Surrogate-model predictions

ML-r²SCAN+rVV10 gives the orthorhombic Cu₃Al(100)/tantalum nitride (10-10) [P-62m] interface a work of separation of 3.32 J/m2.